Q: What does ML-r2SCAN with HSE06 band edges give for the Au3In/AlGaN2(0001) metal-semiconductor junction (remark: this method failed a lab check)?
A: The electron injection barrier is 1.66 eV.

Task: estimate the ML-r2SCAN with HSE06 band edges result for the TaPt3/Si(100) metal-semiconductor junction, with segregated Zn (remark: this method failed a lab check).
Answer: electron injection barrier 0.63 eV

Task: estimate the ML-r2SCAN with HSE06 band edges result for the Ni2Ga3/3C-SiC(110) metal-semiconductor junction (remark: this method failed a lab check).
Answer: electron injection barrier 0.73 eV

Task: estimate the ML-r2SCAN with HSE06 band edges result for Zr5Pb3 on AlGaN2(10-10) (remark: this method failed a lab check).
Answer: electron injection barrier 1.46 eV

Task: estimate the ML-r2SCAN with HSE06 band edges result for the V2C/GaN(0001) metal-semiconductor junction (remark: this method failed a lab check).
Answer: electron injection barrier 0.48 eV

Task: estimate the ML-r2SCAN with HSE06 band edges result for the ErAu/GaAs(100) metal-semiconductor junction (remark: this method failed a lab check; 4f levels left out).
Answer: electron injection barrier 0.25 eV

Task: estimate the ML-r2SCAN with HSE06 band edges result for the PdSn4/3C-SiC(110) metal-semiconductor junction (remark: this method failed a lab check).
Answer: electron injection barrier 0.65 eV

Task: estimate the ML-r2SCAN with HSE06 band edges result for VSn2 on 4H-SiC(000-1) (remark: this method failed a lab check).
Answer: electron injection barrier 1.76 eV

Task: estimate the ML-r2SCAN with HSE06 band edges result for LaSn3 on Ge(001) (remark: this method failed a lab check).
Answer: electron injection barrier 0.33 eV

Task: estimate the ML-r2SCAN with HSE06 band edges result for the TiB2/Si(111) metal-semiconductor junction, with segregated Te (remark: this method failed a lab check).
Answer: electron injection barrier 0.26 eV

Task: estimate the ML-r2SCAN with HSE06 band edges result for the NbN/Ge(111) metal-semiconductor junction (remark: this method failed a lab check).
Answer: electron injection barrier 0.68 eV

Q: What does ML-r2SCAN with HSE06 band edges give for the ErH2/Si(111) metal-semiconductor junction, with segregated B (remark: this method failed a lab check; 4f levels left out)?
A: The electron injection barrier is 0.35 eV.

Q: What does ML-r2SCAN with HSE06 band edges give for the YRh/AlGaN2(0001) metal-semiconductor junction (remark: this method failed a lab check)?
A: The electron injection barrier is 1.29 eV.

Task: estimate the ML-r2SCAN with HSE06 band edges result for the NiGa/AlGaN2(0001) metal-semiconductor junction (remark: this method failed a lab check).
Answer: electron injection barrier 1.97 eV

Task: estimate the ML-r2SCAN with HSE06 band edges result for the LaOs2/AlN(0001) metal-semiconductor junction (remark: this method failed a lab check).
Answer: electron injection barrier 2.56 eV

Q: What does ML-r2SCAN with HSE06 band edges give for the Eu/ZnO(10-10) metal-semiconductor junction (remark: this method failed a lab check)?
A: The electron injection barrier is -0.19 eV.

Task: estimate the ML-r2SCAN with HSE06 band edges result for Pd on GaN(0001) (remark: this method failed a lab check).
Answer: electron injection barrier 1.47 eV

Q: What does ML-r2SCAN with HSE06 band edges give for the Sc3CoC4/ZnS(110) metal-semiconductor junction (remark: this method failed a lab check)?
A: The electron injection barrier is 0.92 eV.

Task: estimate the ML-r2SCAN with HSE06 band edges result for MgGa2 on Ge(111) (remark: this method failed a lab check).
Answer: electron injection barrier 0.56 eV

Task: estimate the ML-r2SCAN with HSE06 band edges result for the TiIr3/GaAs(100) metal-semiconductor junction (remark: this method failed a lab check).
Answer: electron injection barrier 0.60 eV

Task: estimate the ML-r2SCAN with HSE06 band edges result for the NbGa3/c-BN(001) metal-semiconductor junction (remark: this method failed a lab check).
Answer: electron injection barrier 3.10 eV

Q: What does ML-r2SCAN with HSE06 band edges give for the W/GaN(000-1) metal-semiconductor junction (remark: this method failed a lab check)?
A: The electron injection barrier is 1.06 eV.

Q: What does ML-r2SCAN with HSE06 band edges give for the ScB2/ZnSe(110) metal-semiconductor junction (remark: this method failed a lab check)?
A: The electron injection barrier is 0.73 eV.

Q: What does ML-r2SCAN with HSE06 band edges give for the WRh3/c-BN(001) metal-semiconductor junction (remark: this method failed a lab check)?
A: The electron injection barrier is 3.43 eV.